Surrogate-model predictions

Task: estimate the surrogate r2SCAN+rVV10 result for Fm-3m Yb(100) on F-43m GaSb(110) (remark: this method failed a lab check: work of separation).
Answer: work of interfacial separation 1.65 J m-2

Task: estimate the surrogate r2SCAN+rVV10 result for the P42/mnm RuO2 (100)/Fm-3m AgCl (110) interface (remark: this method failed a lab check: work of separation).
Answer: work of interfacial separation 1 J m-2

Task: estimate the surrogate r2SCAN+rVV10 result for the I4/mcm RbN3 (001)/Fm-3m KCl (100) interface.
Answer: work of interfacial separation 0.28 J m-2

Q: What does surrogate r2SCAN+rVV10 give for the Cmcm HfTe5 (010)/I41/amd ZrSiO4 (100) interface (remark: this method failed a lab check: work of separation)?
A: The work of interfacial separation is 0.21 J m-2.

Task: estimate the surrogate r2SCAN+rVV10 result for P63/mmc Hf3Al3C5(0001) on Fd-3m LuIr2(111).
Answer: work of interfacial separation 3.76 J m-2

Task: estimate the surrogate r2SCAN+rVV10 result for the I4/mmm Y2BiO2 (001)/I4/mcm Ba3TiS5 (001) interface (remark: this method failed a lab check: work of separation).
Answer: work of interfacial separation 1.12 J m-2

Task: estimate the surrogate r2SCAN+rVV10 result for I4/mmm TiAl3(101) on P63/mmc Nb2GaC(0001).
Answer: work of interfacial separation 3.95 J m-2

Q: What does surrogate r2SCAN+rVV10 give for the P21/m Ir4Si5 (001)/P4/nmm LaOF (101) interface (remark: this method failed a lab check: work of separation)?
A: The work of interfacial separation is 1.58 J m-2.

Q: What does surrogate r2SCAN+rVV10 give for R-3m Bi(01-12) on P-4m2 HgCdTe2(100) [zincblende (110)] (remark: this method failed a lab check: work of separation)?
A: The work of interfacial separation is 0.39 J m-2.

Task: estimate the surrogate r2SCAN+rVV10 result for a film of Ga (010) on V2C (111) (remark: this method has passed no lab check, and failed one on pairs that react).
Answer: work of separation (WoS) 3.06 J m-2

Q: What does surrogate r2SCAN+rVV10 give for the Pm-3m NbRh3 (100)/I4/mcm W2B (001) interface?
A: The work of interfacial separation is 6.49 J m-2.

Task: estimate the surrogate r2SCAN+rVV10 result for the P-3m1 La2O3 (0001)/R-3m Ba2PCl (10-14) interface.
Answer: work of interfacial separation 0.74 J m-2

Q: What does surrogate r2SCAN+rVV10 give for the Fm-3m TiC (100)/Im-3m V (111) interface?
A: The work of interfacial separation is 3.79 J m-2.

Q: What does surrogate r2SCAN+rVV10 give for P63/mmc Ho(10-10) on P63/mmc MoSe2(0001) (remark: this method failed a lab check: work of separation)?
A: The work of interfacial separation is 1.46 J m-2.

Task: estimate the surrogate r2SCAN+rVV10 result for the P4/nmm SrHBr (001)/P63/mmc MoSe2 (0001) interface.
Answer: work of interfacial separation 0.22 J m-2

Task: estimate the surrogate r2SCAN+rVV10 result for the Fm-3m NbC (100)/I4/mmm SnF4 (001) interface (remark: this method failed a lab check: work of separation).
Answer: work of interfacial separation 0.79 J m-2

Task: estimate the surrogate r2SCAN+rVV10 result for the Fm-3m Ir (100)/R-3m CuAlO2 (11-20) interface (remark: this method failed a lab check: work of separation).
Answer: work of interfacial separation 1.94 J m-2

Task: estimate the surrogate r2SCAN+rVV10 result for the Fd-3m Ge (100)/P21/c TaON (111) interface.
Answer: work of interfacial separation 1.2 J m-2

Q: What does surrogate r2SCAN+rVV10 give for P63/mmc Hf2S(0001) on P6/mmm CoSn(0001)?
A: The work of interfacial separation is 4.54 J m-2.

Q: What does surrogate r2SCAN+rVV10 give for the Im-3m W (111)/Fd-3m YNi2 (111) interface?
A: The work of interfacial separation is 4.07 J m-2.

Q: What does surrogate r2SCAN+rVV10 give for the Fm-3m ErSb (100)/P-62m CaAgAs (10-10) interface (remark: this method failed a lab check: work of separation)?
A: The work of interfacial separation is 1.28 J m-2.

Q: What does surrogate r2SCAN+rVV10 give for the P42/mnm TaO2 (110)/Pnma IrSi (011) interface?
A: The work of interfacial separation is 1.67 J m-2.

Task: estimate the surrogate r2SCAN+rVV10 result for the P63/mmc Ho (0001)/Fm-3m BaF2 (110) interface (remark: this method failed a lab check: work of separation).
Answer: work of interfacial separation 0.95 J m-2

Q: What does surrogate r2SCAN+rVV10 give for P6/mmm TaB2(10-12) on Pnma IrGe(001)?
A: The work of interfacial separation is 3.66 J m-2.

Task: estimate the surrogate r2SCAN+rVV10 result for a film of Sc (0001) on anatase-type TiO2 (001) (remark: this method failed a lab check: a work of adhesion's change between two substrates).
Answer: work of separation (WoS) 3.14 J m-2

Task: estimate the surrogate r2SCAN+rVV10 result for a film of Pb (001) on TiAl-terminated Ti3AlC (001) (remark: this method has passed no lab check, and failed one on pairs that react).
Answer: work of separation (WoS) 1.6 J m-2

Task: estimate the surrogate r2SCAN+rVV10 result for Ir(001) on RuO2(100) (rutile structure) (remark: this method has passed no lab check, and failed one on pairs that react).
Answer: work of separation (WoS) 2.89 J m-2

Task: estimate the surrogate r2SCAN+rVV10 result for the R-3c LaCuO3 (11-20)/P4/mmm FePt (100) interface.
Answer: work of interfacial separation 3.52 J m-2

Q: What does surrogate r2SCAN+rVV10 give for the P63/mmc Ti2GaN (0001)/P3121 GaAsO4 (01-12) interface (remark: this method failed a lab check: work of separation)?
A: The work of interfacial separation is 5.14 J m-2.

Task: estimate the surrogate r2SCAN+rVV10 result for Pm-3m LaSn3(100) on Fm-3m ErSb(100).
Answer: work of interfacial separation 1.07 J m-2

Task: estimate the surrogate r2SCAN+rVV10 result for the P21/m V2O5 (001)/I41/amd TbVO4 (100) interface.
Answer: work of interfacial separation 0.53 J m-2

Q: What does surrogate r2SCAN+rVV10 give for the I4/mmm HfH2 (112)/C2/m Nb2Se (100) interface?
A: The work of interfacial separation is 1.9 J m-2.